Estimates for ideal, clean interfaces

- orthorhombic BaTiO3 (010) with a hexagonal TiSe (10-10) overlayer: ML-estimated r2SCAN+rVV10 (remark: this method failed a lab check: work of separation) work per unit area to separate the interface into two free surfaces 1.19 J/m²
- cubic LiCl (100) with a trigonal MgI2 (0001) overlayer: ML-estimated r2SCAN+rVV10 work per unit area to separate the interface into two free surfaces 0.21 J/m²
- marcasite-type NiSb2 (010) with a hexagonal TaSi2 (10-10) overlayer: ML-estimated r2SCAN+rVV10 work per unit area to separate the interface into two free surfaces 1.97 J/m²
- Pmmn Cu3Al(100) on Cmce Ga(100): ML-estimated r2SCAN+rVV10 work per unit area to separate the interface into two free surfaces 2.26 J/m²
- rhombohedral NaLuS2 (10-14) with a cubic LaAlO3 (110) overlayer: ML-estimated r2SCAN+rVV10 work per unit area to separate the interface into two free surfaces 1.12 J/m²
- orthorhombic perovskite NaMgF3 (101) with a L12 ScRh3 (100) overlayer: ML-estimated r2SCAN+rVV10 (remark: this method failed a lab check: work of separation) work per unit area to separate the interface into two free surfaces 1.13 J/m²
- bcc Mo (110) with a B2 TiTc (111) overlayer: ML-estimated r2SCAN+rVV10 work per unit area to separate the interface into two free surfaces 4.96 J/m²
- Pbam Y4C5(010) on P6/mmm YGa2(0001): ML-estimated r2SCAN+rVV10 work per unit area to separate the interface into two free surfaces 2.74 J/m²
- hexagonal ScB2 (11-20) with a cubic ZrIr3 (100) overlayer: ML-estimated r2SCAN+rVV10 work per unit area to separate the interface into two free surfaces 5.43 J/m²
- A15 Nb3Au (100) with a monoclinic Ni3Sn4 (100) overlayer: ML-estimated r2SCAN+rVV10 work per unit area to separate the interface into two free surfaces 3.74 J/m²
- rhombohedral YI3 (0001) with a trigonal Ni2In3 (0001) overlayer: ML-estimated r2SCAN+rVV10 (remark: this method failed a lab check: work of separation) work per unit area to separate the interface into two free surfaces 0.3 J/m²
- hexagonal BaAg5 (0001) with a hexagonal Cd (0001) overlayer: ML-estimated r2SCAN+rVV10 work per unit area to separate the interface into two free surfaces 1.61 J/m²
- Sc (0001) on BaO-terminated BaZrO3 (001): ML-estimated r2SCAN+rVV10 (remark: this method failed a lab check: a work of adhesion's change between two substrates) reversible work per unit area to separate the interface into two free surfaces 1.37 J/m²
- cubic BaZrO3 (100) with a defect chalcopyrite ZnIn2Te4 (001) overlayer: ML-estimated r2SCAN+rVV10 work per unit area to separate the interface into two free surfaces 0.88 J/m²
- orthorhombic AlGaN2 (100) [wurtzite (11-20)] with a monoclinic MoO2 (100) overlayer: ML-estimated r2SCAN+rVV10 (remark: this method failed a lab check: work of separation) work per unit area to separate the interface into two free surfaces 3.17 J/m²
- CsCl-type TlCl (100) with a rhombohedral Sb (0001) overlayer: ML-estimated r2SCAN+rVV10 (remark: this method failed a lab check: work of separation) work per unit area to separate the interface into two free surfaces 0.25 J/m²
- TiAl (101) on GaN (11−20): ML-estimated r2SCAN+rVV10 (remark: this method failed its lab check) reversible work per unit area to separate the interface into two free surfaces 2.69 J/m²
- tetragonal Mn2Au (001) with a cubic V3Sb (100) overlayer: ML-estimated r2SCAN+rVV10 work per unit area to separate the interface into two free surfaces 4.23 J/m²
- Pnma GeSe(100) on Cmc21 Mg2PN3(100): ML-estimated r2SCAN+rVV10 work per unit area to separate the interface into two free surfaces 0.57 J/m²
- K(110) on W2C(111) (ζ-Fe2N structure): ML-estimated r2SCAN+rVV10 (remark: this method has passed no lab check, and failed one on pairs that react) reversible work per unit area to separate the interface into two free surfaces 1.08 J/m²
- hexagonal Ti2GaC (0001) with a tetragonal Hf2Si (101) overlayer: ML-estimated r2SCAN+rVV10 work per unit area to separate the interface into two free surfaces 3.83 J/m²
- cubic BAs (110) with a bcc Mo (110) overlayer: ML-estimated r2SCAN+rVV10 (remark: this method failed a lab check: work of separation) work per unit area to separate the interface into two free surfaces 3.15 J/m²
- P-6m2 WC(10-10) on Fm-3m ThSe(100): ML-estimated r2SCAN+rVV10 work per unit area to separate the interface into two free surfaces 3.42 J/m²
- cubic GaAs (100) with a L12 NbRh3 (110) overlayer: ML-estimated r2SCAN+rVV10 (remark: this method failed a lab check: work of separation) work per unit area to separate the interface into two free surfaces 4 J/m²